formula; theory; remark; zero-frequency dielectric constant
amorphous Zn44Si36C20 oxide; ML-r²SCAN; a learned potential made the glass; 7.19
amorphous GeTeSe (atomic ratio Ge:Te:Se = 21:16:63); ML-r²SCAN; a learned potential made the glass; 10.4
amorphous AlSiSeS (atomic ratio Al:Si:Se:S = 47:7:14:32); ML-r²SCAN; a learned potential made the glass; 9.7
amorphous Si–Ba–Ca–Al–O–N (25.1 at.% Si, 6.7 at.% Ba, 4.3 at.% Ca, 3.1 at.% Al, 50.4 at.% O and 10.3 at.% N); ML-r²SCAN; a learned potential made the glass; 8.3